Neural-network predictions

[ML-r2SCAN meta-GGA] LuPdAu2 (Cmcm): reflectivity for light of wavelength 633 nm = 52.8 %
[ML-r2SCAN meta-GGA] Hf₅TiN₆ (C2/m): reflectivity for light of wavelength 633 nm = 91.8 %
[ML-r2SCAN meta-GGA] La2SnGe3 (C2/m): reflectivity for light of wavelength 633 nm = 55.8 %
[ML-r2SCAN meta-GGA] ZnIn₇As₂ (I4/mmm): reflectivity for light of wavelength 633 nm = 73.0 %
[ML-r2SCAN meta-GGA] Mn₂Zn₃SbAu₂ (P2₁/c): reflectivity for light of wavelength 633 nm = 59.5 %
[ML-r2SCAN meta-GGA] GaZn₂Au₆ (C2/m): reflectivity for light of wavelength 633 nm = 76.9 %
[ML-r2SCAN meta-GGA] CuPdYb (P-62m): reflectivity for light of wavelength 633 nm = 59.5 %
[ML-r2SCAN meta-GGA] Ir₂PdGe (Fm-3m): reflectivity for light of wavelength 633 nm = 59.3 %
[ML-r2SCAN meta-GGA] Mg2FGa (Cmmm): reflectivity for light of wavelength 633 nm = 60.7 %
[ML-r2SCAN meta-GGA] CaZn2CuAl (I-4m2): reflectivity for light of wavelength 633 nm = 77.5 %
[ML-r2SCAN meta-GGA] YbPdBi (P-62m): reflectivity for light of wavelength 633 nm = 42.3 %
[ML-r2SCAN+rVV10] Au5PtSi4 (I4/mmm): reflectivity for light of wavelength 633 nm = 66.5 %
[ML-r2SCAN meta-GGA] Pd₅Rh₄ (I4/mmm): reflectivity for light of wavelength 633 nm = 78.1 %
[ML-r2SCAN meta-GGA] Pt₃RhP₈ (R-3): reflectivity for light of wavelength 633 nm = 43.5 %
[ML-r2SCAN meta-GGA] Be2AuS4 (Fd-3m): reflectivity for light of wavelength 633 nm = 18.8 %
[ML-r2SCAN meta-GGA] Hf3Ta3NbV (Pnma): reflectivity for light of wavelength 633 nm = 59.3 %
[ML-r2SCAN meta-GGA] Co₂FeSb₆ (Pnnm): reflectivity for light of wavelength 633 nm = 53.6 %
[ML-r2SCAN meta-GGA] AgSr₂ (I4/mcm): reflectivity for light of wavelength 633 nm = 71.9 %
[ML-r2SCAN meta-GGA] Ta₃GaSe₆ (P6₃/mcm): reflectivity for light of wavelength 633 nm = 32.3 %
[ML-r2SCAN meta-GGA] Ni₄Y₄Sr₃ (Immm): reflectivity for light of wavelength 633 nm = 54.1 %
[ML-r2SCAN meta-GGA] In₂Mg₆Sb (P-62m): reflectivity for light of wavelength 633 nm = 71.5 %
[ML-r2SCAN meta-GGA] CuTaAs2 (P63mc): reflectivity for light of wavelength 633 nm = 49.5 %
[ML-r2SCAN meta-GGA] KNd₂O (Cmcm): reflectivity for light of wavelength 633 nm = 50.5 %
[ML-r2SCAN meta-GGA] Mg2PtGa6 (C2/m): reflectivity for light of wavelength 633 nm = 69.7 %
[ML-r2SCAN meta-GGA] Al₃Mg₂Ge (P6₃/mmc): reflectivity for light of wavelength 633 nm = 76.1 %
[ML-r2SCAN+rVV10] Sn₈SrS₁₆ (P-3m1): reflectivity for light of wavelength 633 nm = 19.5 %
[ML-r2SCAN meta-GGA] Y4MgIr (C2/c): reflectivity for light of wavelength 633 nm = 52.9 %
[ML-r2SCAN meta-GGA] TiHf₂Sr₃As₆ (C2/m): reflectivity for light of wavelength 633 nm = 42.4 %
[ML-r2SCAN meta-GGA] Ta₃HoMg₄N₈ (R-3m): reflectivity for light of wavelength 633 nm = 9.9 %
[ML-r2SCAN meta-GGA] CuMo₃ (Pm-3n): reflectivity for light of wavelength 633 nm = 66.0 %
[ML-r2SCAN+rVV10] MnCo₄Se₈ (F-43m): reflectivity for light of wavelength 633 nm = 41.1 %
[ML-r2SCAN meta-GGA] Ir₁₆ZnMg₁₀Y (Cm): reflectivity for light of wavelength 633 nm = 62.5 %